Estimates, from a fitted model

# ML-estimated modulus of rigidity [gigapascals]; ML-estimated mean atomic volume [Å³]; ML-estimated Young's modulus [GPa]
Y₁.₂Sb₀.₈S₃: 24.9 23.5 62
Ge₂N₂S: 51 16.04 124
ZrSO₄ (P4₂/m): 33.7 12.99 85
Ba3CaAl4Ge5: 33.8 25.7 79
Mo2Co: 100 13.85 282
Mn₂.₄₃Fe₀.₄₇Ca₀.₁₂Sc₀.₁₅Al₁.₈₃Si₃O₁₂ (Ia3̄d): 95 9.89 232
Mn₃O (I4̄): 65 11.92 167
Pr₂AgSe₄Cu: 28.1 23.6 72
Sr2GeTe2Se2: 15.9 30.9 40.6
VGe₂: 107 14.89 252
Hf₂GeC: 99 15.50 247
GaZrTaC: 106 15.08 261
TaTc2: 89 15.58 246
ErNb₂C: 64 16.93 168
V₀.₉₈Eu₀.₀₂Se₂ (P3̄m1): 17.5 20.2 42.5
La2BaBi2Se7: 25.7 29.0 64